Estimates from a network trained on simulations for materials that may not exist

In7CoSb8 in F-43m by ML-r²SCAN+rVV10 and r²SCAN → wavenumber ν̃ of the most intense IR line 176 cm⁻¹
Ti2Ca3O7 in I4/mmm by ML-r²SCAN+U and PBEsol+U → wavenumber ν̃ of the most intense IR line 158 cm⁻¹
LaPoCl in P4/nmm by ML-r²SCAN+rVV10 and r²SCAN → wavenumber ν̃ of the most intense IR line 134 cm⁻¹
YAgS2 in P-421m by ML-DFT-r2SCAN → wavenumber ν̃ of the most intense IR line 191 cm⁻¹
K3Se2N in R-3c by ML-r²SCAN+rVV10 and r²SCAN → wavenumber ν̃ of the most intense IR line 620 cm⁻¹
Ca2OSe in Pmmm by ML-DFT-r2SCAN → wavenumber ν̃ of the most intense IR line 321 cm⁻¹
CoGeTe in Pc by ML-r²SCAN+rVV10 and r²SCAN → wavenumber ν̃ of the most intense IR line 237 cm⁻¹
Al2MgLa2O7 in P-421m by ML-DFT-r2SCAN → wavenumber ν̃ of the most intense IR line 638 cm⁻¹
BaHg2Zn2S5 in P2221 by ML-r²SCAN+rVV10 and r²SCAN → wavenumber ν̃ of the most intense IR line 223 cm⁻¹
LiYSe2 in P212121 by ML-DFT-r2SCAN → wavenumber ν̃ of the most intense IR line 184 cm⁻¹
Rb2O2H2SCl4 in Cmc21 by ML-DFT-r2SCAN → wavenumber ν̃ of the most intense IR line 1485 cm⁻¹
Cd2BeMg4Rb6S10 in I-4 by ML-r²SCAN+rVV10 and r²SCAN → wavenumber ν̃ of the most intense IR line 409 cm⁻¹
potassium fluoride in Fm-3m by ML-DFT-r2SCAN → wavenumber ν̃ of the most intense IR line 191 cm⁻¹
lithium hexafluorohafnate in P-31m by ML-DFT-r2SCAN → wavenumber ν̃ of the most intense IR line 392 cm⁻¹
Ba4Ti2O7(O2) in P4/mmm by ML-r²SCAN+U and HSE06 → wavenumber ν̃ of the most intense IR line 291 cm⁻¹
V2Sr2BaO8 in C2/m by ML-DFT-r2SCAN → wavenumber ν̃ of the most intense IR line 802 cm⁻¹
SnTiZn2O6 in R3 by ML-DFT-r2SCAN → wavenumber ν̃ of the most intense IR line 374 cm⁻¹
hafnium selenite in Pa-3 by ML-DFT-r2SCAN → wavenumber ν̃ of the most intense IR line 714 cm⁻¹
inverse spinel nickel gallate in P4122 by ML-DFT-r2SCAN → wavenumber ν̃ of the most intense IR line 430 cm⁻¹
Zn2Ca2ClF7 in P21/m by ML-DFT-r2SCAN → wavenumber ν̃ of the most intense IR line 313 cm⁻¹
SrMg2P2 in P-3m1 by ML-DFT-r2SCAN → wavenumber ν̃ of the most intense IR line 305 cm⁻¹
Cs2NaMnO4 in P21/m by ML-r²SCAN+U and HSE06 → wavenumber ν̃ of the most intense IR line 765 cm⁻¹
CaCrSnP3O12 in R-3 by ML-r²SCAN+U and HSE06 → wavenumber ν̃ of the most intense IR line 1001 cm⁻¹
GaBAs2S8 in P222 by ML-r²SCAN+rVV10 and r²SCAN → wavenumber ν̃ of the most intense IR line 564 cm⁻¹
BaH2 in Pnma by ML-DFT-r2SCAN → wavenumber ν̃ of the most intense IR line 459 cm⁻¹
Ag2BaSiTe2Se2 in C2 by ML-r²SCAN+rVV10 and r²SCAN → wavenumber ν̃ of the most intense IR line 425 cm⁻¹
BaZn3V2O10H2 in R-3m by ML-r²SCAN+U and HSE06 → wavenumber ν̃ of the most intense IR line 1759 cm⁻¹
PbY4Ni3O14 in R-3m by ML-r²SCAN+U and HSE06 → wavenumber ν̃ of the most intense IR line 513 cm⁻¹
BaPr2Sc2O7 in P42/mnm by ML-DFT-r2SCAN → wavenumber ν̃ of the most intense IR line 303 cm⁻¹
GaInP2S8 in P222 by ML-r²SCAN+rVV10 and r²SCAN → wavenumber ν̃ of the most intense IR line 484 cm⁻¹
SrPtSiO5 in C2/c by ML-r²SCAN+U and HSE06 → wavenumber ν̃ of the most intense IR line 870 cm⁻¹
Ag2CaSiTe3S in Cm by ML-r²SCAN+rVV10 and r²SCAN → wavenumber ν̃ of the most intense IR line 474 cm⁻¹